# Learned estimates of DFT results for materials that may not exist

Calculations on DyNiB4 (space group Cmmm, orthorhombic) with ML-r2SCAN yield a resistivity ρ at 300 K of 24.6 uOhm cm.
Calculations on ZrAgIn (space group P63/mmc, hexagonal) with ML-PBEsol+SOC yield a resistivity ρ at 300 K of 40.4 uOhm cm.
Calculations on Ti4Al7Mo28N38 (space group Pnma, orthorhombic) with ML-r2SCAN yield a resistivity ρ at 300 K of 62 uOhm cm.
Calculations on LaRhCuZn (space group R3m, rhombohedral) with ML-r2SCAN yield a resistivity ρ at 300 K of 27.2 uOhm cm.
With ML-r2SCAN, we obtain for Y2Ni2Ge (space group Immm, orthorhombic) a resistivity ρ at 300 K of 40.5 uOhm cm.
With ML-r2SCAN, we obtain for NbS3 (space group Cmcm, orthorhombic) a resistivity ρ at 300 K of 59 uOhm cm.
With ML-r2SCAN, we obtain for Y2V8GaRu2Rh (space group Imm2) a resistivity ρ at 300 K of 89 uOhm cm.
Calculations on Cu2Au3 (space group P63/mcm, hexagonal) with ML-r2SCAN yield a resistivity ρ at 300 K of 4.23 uOhm cm.
Calculations on PtZn (space group P4/mmm, tetragonal) with ML-PBEsol+SOC yield a resistivity ρ at 300 K of 3.66 uOhm cm.
With ML-PBEsol, we obtain for MgZn4Fe9 (space group P-3m1, trigonal) a resistivity ρ at 300 K of 18.0 uOhm cm.
Calculations on Hf2Zr3S2O3 (space group Fmm2, orthorhombic) with ML-r2SCAN yield a resistivity ρ at 300 K of 50 uOhm cm.
With ML-r2SCAN, we obtain for LaMn6Ge6 (space group P6/mmm, hexagonal) a resistivity ρ at 300 K of 74 uOhm cm.
Calculations on SrReBIr12 (space group R3m, rhombohedral) with ML-r2SCAN yield a resistivity ρ at 300 K of 61 uOhm cm.
With ML-PBEsol, we obtain for Sc5S4 (space group I4/m, tetragonal) a resistivity ρ at 300 K of 77 uOhm cm.
With ML-r2SCAN, we obtain for HfTa3Pd9Pt3 (space group P63/mmc, hexagonal) a resistivity ρ at 300 K of 40.6 uOhm cm.
With ML-r2SCAN, we obtain for Sr3Cu2GeIr6 (space group Amm2, orthorhombic) a resistivity ρ at 300 K of 64 uOhm cm.
With ML-PBEsol, we obtain for La3Ru4Si12 (space group P4mm, tetragonal) a resistivity ρ at 300 K of 72 uOhm cm.
Calculations on Cs5PdAs2 (space group P63/mmc, hexagonal) with ML-r2SCAN yield a resistivity ρ at 300 K of 153 uOhm cm.
With ML-r2SCAN, we obtain for ScZrTa2N4 (space group P-3m1) a resistivity ρ at 300 K of 29.6 uOhm cm.
Calculations on LaMn3Si2 (space group C2/m, monoclinic) with ML-r2SCAN yield a resistivity ρ at 300 K of 131 uOhm cm.
Calculations on Fe2Pd4Se3 (space group I41/amd, tetragonal) with ML-r2SCAN yield a resistivity ρ at 300 K of 85 uOhm cm.
Calculations on Hf4GaN3 (space group I4/mmm, tetragonal) with ML-r2SCAN yield a resistivity ρ at 300 K of 29.7 uOhm cm.
Calculations on ScTi7GeB7N4 (space group R3, rhombohedral) with ML-PBEsol yield a resistivity ρ at 300 K of 28.9 uOhm cm.
With ML-PBEsol, we obtain for Nb15Ir (space group Pm-3m, cubic) a resistivity ρ at 300 K of 15.4 uOhm cm.
With ML-r2SCAN, we obtain for Sm3Cr4B11Rh3Se3 (space group Cmmm, orthorhombic) a resistivity ρ at 300 K of 80 uOhm cm.
Calculations on Mg6Be4B5C5 (space group P-62m, hexagonal) with ML-r2SCAN yield a resistivity ρ at 300 K of 13.8 uOhm cm.
Calculations on ZrRhGe3 (space group I4mm, tetragonal) with ML-r2SCAN yield a resistivity ρ at 300 K of 38.7 uOhm cm.
With ML-r2SCAN, we obtain for Sc2Co (space group P-3m1) a resistivity ρ at 300 K of 56 uOhm cm.
Calculations on ordered Ta0.5Nb0.5Mn2Se4 (space group P42/mmc, tetragonal) with ML-PBEsol yield a resistivity ρ at 300 K of 153 uOhm cm.
With ML-PBEsol+SOC, we obtain for BaY3Ir (space group P21/m, monoclinic) a resistivity ρ at 300 K of 137 uOhm cm.
Calculations on W5TcRh2B6 (space group Amm2, orthorhombic) with ML-PBEsol yield a resistivity ρ at 300 K of 38.3 uOhm cm.
Calculations on Zr5MnV12CrSn3 (space group P-43m) with ML-PBEsol yield a resistivity ρ at 300 K of 170 uOhm cm.